Machine-learning estimates, not calculations

Within surrogate HSE06, the W interstitial [+2] in 3C-SiC is found to have a rate-limiting migration barrier of 2.27 eV. Within ML-r2SCAN, vacancy-mediated silicon diffusion in ZrO2 (P42/nmc) (tetragonal, on Zr's site, paired with a vacancy of Zr, charge -4) is found to have a migration energy of 3.2 eV. Within ML-estimated HSE06, Se substituting Ge and migrating via a Ge vacancy [0] in Ge (Fd-3m) (diamond-cubic) is found to have a diffusion barrier of 1.53 eV. Within estimated HSE06, As interstitial in the +5 charge state in LaAlO3 (R-3c) (rhombohedral) is found to have a hopping barrier for long-range diffusion of 2.47 eV. C_As with a neighbouring V_As [+2] in GaAs (F-43m) (zinc-blende) was studied in ML-predicted r2SCAN, where its migration barrier equals 2.35 eV. Within ML-r2SCAN, the +1 state of the Fe interstitial in GeO2 (rutile) is found to have a kinetic barrier to long-range diffusion of 0.4 eV. Within estimated r2SCAN, interstitial Ti in the +4 charge state in CdTe (F-43m) (zinc-blende) is found to have a long-range migration barrier of 1.36 eV. Within ML-r2SCAN, interstitial helium diffusion in Ga2O3 (C2/m) (β-phase, charge 0) is found to have a migration barrier of 0.56 eV.